Estimated by a model fitted to DFT

{"compound": "SiC", "space_group": "P63mc", "system": "Mo interstitial, q = +4, 4H", "method": "surrogate r2SCAN", "migration barrier [eV]": 2.63}
{"compound": "o-HfO2", "space_group": "Pca21", "system": "complex of a Mo_Hf substitution and a Li_i interstitial", "method": "estimated HSE06", "remark": "shallow levels aren't counted", "-1/-2 level, VBM-referenced [eV]": 4.89}
{"compound": "sapphire (Al2O3)", "system": "complex of one Br atom in place of a host O atom and Ti at a site normally held by Al at nearest-neighbour separation", "method": "estimated HSE06", "remark": "shallow levels aren't counted", "+2/+1 level relative to the VBM [eV]": 3.54}
{"compound": "monoclinic ZrO2", "space_group": "P21/c", "system": "B_Zr-Ga_Zr complex", "method": "ML-predicted HSE06", "binding energy (positive if they attract) (B_Zr(-1) + Ga_Zr(-1) → B_Zr–Ga_Zr(-2)) [eV]": 0.3}
{"compound": "silicon", "system": "complex of As substituting for Si and Ge in place of one Si atom", "method": "ML-HSE06", "energy released by the reaction As_Si(+1) + Ge_Si(0) → As_Si–Ge_Si(+1) [eV]": -0.01}